Estimates for ideal, clean interfaces

According to ML-predicted r2SCAN+rVV10, a Zr(0001) coating on CoSi(110) (FeSi structure) (remark: this method has passed no lab check, and failed one on pairs that react) has a work of separation of 3.9 J/m².
According to ML-predicted r2SCAN+rVV10, trigonal Ge₂Sb₂Te₅(0001) on cubic SrO(100) has a work of separation of 0.36 J/m².
At the ML-predicted r2SCAN+rVV10 level, tetragonal Ta₂B(001) on fluorite-type PrH₂(111) shows a work of separation of 2.5 J/m².
According to ML-predicted r2SCAN+rVV10, P-31m Ta2N(10-10) on P-6m2 ZrTe(10-11) has a work of separation of 3.36 J/m².